# Values estimated by a neural network for possibly hypothetical materials

1. bilayer HfTe2: ML-r2SCAN+rVV10 (remark: this method failed a lab check) work of adhesion (Wad) 0.310 J/m2
2. monoclinic Ca4AuO3 in C2/m, #12: ML-DFT (r2SCAN) predicted energy band gap 0.00 eV
3. triclinic SrSbF7 in P-1, #2, V(F): ML-DD-RSH-CAM (remark: further charges may be stable) transition level ε(0/-1) measured from the VBM 8.17 eV
4. Ni(100) contact to single-layer ZrS2: ML-r2SCAN+rVV10 with HSE06 band edges (remark: this method failed a lab check) electron Schottky barrier 0.54 eV